Neural-network predictions.

a-Si–Te–Se (14 at.% Si, 10 at.% Te and 76 at.% Se) | ML-r2SCAN+D3 (remark: a learned potential made the glass) | energy of formation (E_form) -0.11 eV atom⁻¹
a-SiScAlTaOx (Si:Sc:Al:Ta = 55:27:12:6) | ML-r²SCAN (remark: a learned potential made the glass) | energy of formation (E_form) -3.13 eV atom⁻¹
amorphous silicon titanium oxide (Ti/(Si+Ti) = 0.31) | ML-r²SCAN (remark: a learned potential made the glass) | energy of formation (E_form) -2.94 eV atom⁻¹
a-As–Sb–Te–Se (35 at.% As, 6 at.% Sb, 21 at.% Te and 38 at.% Se) | ML-r2SCAN+D3 (remark: a learned potential made the glass) | energy of formation (E_form) 0.01 eV atom⁻¹
a-Ge–As–Te–Se (8 at.% Ge, 27 at.% As, 55 at.% Te and 10 at.% Se) | ML-r2SCAN+D3 (remark: a learned potential made the glass) | energy of formation (E_form) 0.08 eV atom⁻¹
a-Ga–Si–Te–Se–S (19 at.% Ga, 11 at.% Si, 49 at.% Te, 9 at.% Se and 12 at.% S) | ML-r2SCAN+D3 (remark: a learned potential made the glass) | energy of formation (E_form) -0.24 eV atom⁻¹
amorphous silicon aluminum strontium oxide (Al/(Si+Al+Sr) = 0.11, Sr/(Si+Al+Sr) = 0.09) | ML-r²SCAN (remark: a learned potential made the glass) | energy of formation (E_form) -2.98 eV atom⁻¹
a-Si-Al-Ti-O-N (cation ratio Si:Al:Ti = 55:36:9, N/(N+O) = 0.37) | ML-r²SCAN (remark: a learned potential made the glass) | energy of formation (E_form) -2.24 eV atom⁻¹
a-AlLaSiOx (Al:La:Si = 47:42:11) | ML-r²SCAN (remark: a learned potential made the glass) | energy of formation (E_form) -3.38 eV atom⁻¹
amorphous Si49Ti45Al6 oxide | ML-r²SCAN (remark: a learned potential made the glass) | energy of formation (E_form) -2.95 eV atom⁻¹
amorphous As27Sb18Si6S46Te3 | ML-r2SCAN+D3 (remark: a learned potential made the glass) | energy of formation (E_form) -0.17 eV atom⁻¹
a-Si–As–Te–Se (13 at.% Si, 18 at.% As, 62 at.% Te and 7 at.% Se) | ML-r2SCAN+D3 (remark: a learned potential made the glass) | energy of formation (E_form) 0.05 eV atom⁻¹
a-SiSrTaOx (Si:Sr:Ta = 68:19:13) | ML-r²SCAN (remark: a learned potential made the glass) | energy of formation (E_form) -3.01 eV atom⁻¹
a-Ge–Sb–Se (29 at.% Ge, 11 at.% Sb and 60 at.% Se) | ML-r2SCAN+D3 (remark: a learned potential made the glass) | energy of formation (E_form) -0.18 eV atom⁻¹
a-AlLaTaSiOx (Al:La:Ta:Si = 58:25:9:8) | ML-r²SCAN (remark: a learned potential made the glass) | energy of formation (E_form) -3.29 eV atom⁻¹
a-Ga–Si–As–Se (14 at.% Ga, 4 at.% Si, 28 at.% As and 54 at.% Se) | ML-r2SCAN+D3 (remark: a learned potential made the glass) | energy of formation (E_form) -0.24 eV atom⁻¹
amorphous Si19Sb12S69 | ML-r2SCAN+D3 (remark: a learned potential made the glass) | energy of formation (E_form) -0.42 eV atom⁻¹
amorphous As37Ge6Se57 | ML-r2SCAN+D3 (remark: a learned potential made the glass) | energy of formation (E_form) -0.05 eV atom⁻¹
amorphous As25S75 | ML-r2SCAN+D3 (remark: a learned potential made the glass) | energy of formation (E_form) 0.00 eV atom⁻¹
a-Ge–Te–Se (38 at.% Ge, 18 at.% Te and 44 at.% Se) | ML-r2SCAN+D3 (remark: a learned potential made the glass) | energy of formation (E_form) -0.10 eV atom⁻¹
amorphous As oxynitride with 12% N | ML-r²SCAN (remark: a learned potential made the glass) | energy of formation (E_form) -1.60 eV atom⁻¹
a-Si–As–Sb–Se–S (7 at.% Si, 16 at.% As, 11 at.% Sb, 9 at.% Se and 57 at.% S) | ML-r2SCAN+D3 (remark: a learned potential made the glass) | energy of formation (E_form) -0.20 eV atom⁻¹
a-Si-Ta-Al-O-N (cation ratio Si:Ta:Al = 58:32:10, N/(N+O) = 0.17) | ML-r²SCAN (remark: a learned potential made the glass) | energy of formation (E_form) -2.55 eV atom⁻¹
amorphous Ge47Si13Sb1Te30S9 | ML-r2SCAN+D3 (remark: a learned potential made the glass) | energy of formation (E_form) 0.03 eV atom⁻¹
a-Si-Ta-O-N (cation ratio Si:Ta = 88:12, N/(N+O) = 0.11) | ML-r²SCAN (remark: a learned potential made the glass) | energy of formation (E_form) -2.66 eV atom⁻¹
amorphous As59Sc29Al12 oxide | ML-r²SCAN (remark: a learned potential made the glass) | energy of formation (E_form) -2.51 eV atom⁻¹
amorphous As20Ga28Se35Te17 | ML-r2SCAN+D3 (remark: a learned potential made the glass) | energy of formation (E_form) -0.30 eV atom⁻¹
amorphous Ge35Se65 | ML-r2SCAN+D3 (remark: a learned potential made the glass) | energy of formation (E_form) -0.18 eV atom⁻¹
amorphous aluminum yttrium oxide (Al0.94Y0.06O1.5) | ML-r²SCAN (remark: a learned potential made the glass) | energy of formation (E_form) -3.15 eV atom⁻¹
a-As–Te–Se (27 at.% As, 45 at.% Te and 28 at.% Se) | ML-r2SCAN+D3 (remark: a learned potential made the glass) | energy of formation (E_form) 0.07 eV atom⁻¹
a-YSiAlOx (Y:Si:Al = 46:43:11) | ML-r²SCAN (remark: a learned potential made the glass) | energy of formation (E_form) -3.37 eV atom⁻¹
a-Ge–As–Te–Se–S (10 at.% Ge, 10 at.% As, 61 at.% Te, 11 at.% Se and 8 at.% S) | ML-r2SCAN+D3 (remark: a learned potential made the glass) | energy of formation (E_form) 0.04 eV atom⁻¹